Learned estimates of DFT results for possibly hypothetical materials (not simulated directly):

[ML-DFT-r2SCAN] (010)-oriented AlCrS3 surface (Pnma, No. 62), from the bulk band edges: ionization potential (IP) = 6.75 eV
[ML-DFT-r2SCAN] HgInAcO4 (Imma): modulus of rigidity = 29.5 GPa
[ML-r²SCAN+rVV10] molybdenum disilicide-structured MoSi2(101)/Cr(110) interface (remark: this method failed a lab check): W_sep = 4.22 J/m²
[ML-DFT-r2SCAN] SrSnP2O8 (C2/m, No. 12): estimated band gap = 4.61 eV
[ML-r²SCAN, quasi-harmonic to first order] Rb24La7ReSb16O48 (Cm): mean linear thermal expansion coefficient at 300 K from r2SCAN = 13.9 10⁻⁶/K
[ML-r²SCAN and HSE06] GdSbO4 (P4212): static εr = 12.5
[ML-DFT-r2SCAN] (111)-oriented Hg2TaAl surface (Fm-3m, No. 225): surface energy per unit area = 0.58 J/m²
[ML-DFT-HSE06] KCeHoTlS4 (P-1): ε∞ = 4.95
[ML-r²SCAN+rVV10] NaHg3Cd3SnAs3Se12 (P1, No. 1): formation energy per atom = -0.39 eV per atom
[ML-DFT-HSE06] GaNbS4 (P2/c), (001) surface, from the bulk band edges: ionization potential (IP) = 6.50 eV
[ML-r²SCAN+rVV10] Cu2MoSe4 (I-42m, No. 121), at 300 K: lattice thermal conductivity without isotope scattering = 5.1 W/mK
[ML-r²SCAN+rVV10] amorphous Sb19Se13S57Nb11 (remark: a learned potential made the glass): formation energy per atom = -0.26 eV per atom
[ML-r²SCAN with HSE06 band edges] ordered Sn0.5Ge0.5O2 (Cmmm, No. 65), N on the O site, in the growth that favours it most (remark: further charges may be stable): defect formation energy at mid-gap = 2.70 eV
[an ML model of the study of adsorption in HSE06+D4 (starting from r²SCAN's structures)] (100)-oriented Ca4SeS3O16 surface (Cmcm, No. 63): HSE06-D4 adsorption energy of CO = -0.42 eV
[ML-DFT-HSE06] BaAg2SiSe4 (P21/m, No. 11), N on the Se site (remark: further charges may be stable): acceptor level (−/0) above Ev = 0.00 eV
[ML-r²SCAN+rVV10] amorphous 71HfO2-19TiO2-10GeO2 (mol%) (remark: a learned potential made the glass): formation energy per atom = -3.46 eV per atom